Compound; Symmetry; Case; Theory; Remark; Result
Ba3O9Sb2Zn; P-3m1; -; ML-r2SCAN+rVV10; -; shear modulus 83 GPa
Ba3Ra2Mg3Zn2C10O30; R-3; -; ML-r2SCANh; -; electronic permittivity 2.80
type-VIII clathrate elemental tin; -; isolated Hf impurity; ML-r2SCAN meta-GGA; -; heat of solution from its element 1.50 eV
amorphous Al2O3-HfO2-WO3 (36.1 mol% Al2O3 and 6.8 mol% WO3, balance HfO2); -; -; ML-r2SCAN with HSE06's shift; "a learned potential made the glass; this method failed a lab check"; predicted Tauc gap 4.59 eV
mercuric cyanamide; R-3m; point defect N_i; ML-r2SCAN with HSE06 band edges; further charges may be stable; transition level above valence band (0/-1) 1.50 eV
calcium hydroxybromide; Pnma; point defect Va_Br; ML-r2SCAN+rVV10 with HSE06 band edges; further charges may be stable; transition level above valence band (0/-1) 5.40 eV
ordered Ba0.8Sr0.2TiO3; P4/mmm; -; ML-HSE06 hybrid DFT; -; electronic permittivity 5.32
Sc2Ga2Hf5O16; C2/m; (100) surface; ML-r2SCAN meta-GGA; -; surface energy 0.93 J/m²
ordered Ba1.5Ca0.5ThZrO6; P21; -; ML-r2SCAN meta-GGA; -; electronic permittivity 4.27
InLiSTe; I212121; temperature: 300; ML-r2SCAN+rVV10; -; mean lattice thermal conductivity with one isotope of each element at 300 K by the Boltzmann equation in r2SCAN 4.3 W/(m K)
interface between Pb(111) and MoO3(100); -; -; ML-r2SCAN+rVV10 with HSE06 band edges; -; electron barrier 0.42 eV
zinc tin trioxide; R3c; point defect Li_i; an ML model of the study of a defect (r2SCAN, against HSE06's band edges); further charges may be stable; defect's formation energy in mid-gap, under the growth that favours it -0.48 eV